# ML estimates

Calculations on CdCl2H2S (Cmc2_1, No. 36) with ML-r²SCAN+rVV10 yield a valence-band hole effective mass of 2.76 mₑ.
With ML-r2SCAN, we obtain for F18K2PbTa6 (R-3, No. 148) a valence-band hole effective mass of 9.6 mₑ.
Calculations on K3Ca2Br7 (I4/mmm) with ML-r²SCAN+rVV10 yield a valence-band hole effective mass of 4.2 mₑ.
Calculations on Ti3VBi9O22 (P21/m) with ML-r²SCAN+U yield a valence-band hole effective mass of 3.7 mₑ.
Calculations on HfLa2O6Ra (R-3, No. 148) with ML-r2SCAN yield a valence-band hole effective mass of 2.08 mₑ.
With ML-r2SCAN, we obtain for MnP2S6 (C2/c) a valence-band hole effective mass of 3.3 mₑ.
Calculations on Al2Br9RbSr (P2/m, No. 10) with ML-r²SCAN+rVV10 yield a valence-band hole effective mass of 5.0 mₑ.
With ML-r²SCAN+rVV10, we obtain for C3CsN3Ru (P4bm, No. 100) a valence-band hole effective mass of 1.43 mₑ.
With ML-r²SCAN+rVV10, we obtain for ordered Mg0.5Zn0.5Te0.5S0.5 (P4/mnc, No. 128) a valence-band hole effective mass of 0.68 mₑ.
Calculations on Na2O5Rb2Te (P4_2/mnm, No. 136) with ML-r2SCAN yield a valence-band hole effective mass of 8.1 mₑ.
Calculations on CoHNaO4Ti (P2_1, No. 4) with ML-r2SCAN yield a valence-band hole effective mass of 12.2 mₑ.
Calculations on Ca2KO6Pu (R3, No. 146) with ML-r²SCAN+U yield a valence-band hole effective mass of 9.9 mₑ.
Calculations on Bi2AcO4I (P4/mmm) with ML-r2SCAN yield a valence-band hole effective mass of 0.90 mₑ.
With ML-r²SCAN+rVV10, we obtain for Cs2PdIBr5 (I4mm) a valence-band hole effective mass of 1.11 mₑ.
Calculations on C8H8Br2O2 (P2_1/c, No. 14) with ML-r²SCAN+rVV10 yield a valence-band hole effective mass of 5.2 mₑ.
Calculations on Cs3As2Br6Cl3 (Cmc21) with ML-r²SCAN+rVV10 yield a valence-band hole effective mass of 0.98 mₑ.
With ML-r²SCAN+U, we obtain for CaF6FrMo (P-1, No. 2) a valence-band hole effective mass of 24.0 mₑ.
With ML-r²SCAN+rVV10, we obtain for AgBrSeZn (Pca2_1, No. 29) a valence-band hole effective mass of 1.19 mₑ.
With ML-r2SCAN, we obtain for N3RbTi2 (Cmcm, No. 63) a valence-band hole effective mass of 0.66 mₑ.
Calculations on As2Sn (Pbam, No. 55) with ML-r²SCAN+rVV10 yield a valence-band hole effective mass of 0.49 mₑ.
With ML-r²SCAN+rVV10, we obtain for C12H10ClW3O4 (P-1) a valence-band hole effective mass of 13.8 mₑ.
Calculations on Ti(SO3)2 (Fdd2) with ML-r2SCAN yield a valence-band hole effective mass of 3.4 mₑ.
Calculations on CsRbS (Cmcm, No. 63) with ML-r²SCAN+rVV10 yield a valence-band hole effective mass of 1.95 mₑ.
With ML-r²SCAN+rVV10, we obtain for Ba2Br13Mg2PPu2 (R-3m, No. 166) a valence-band hole effective mass of 7.6 mₑ.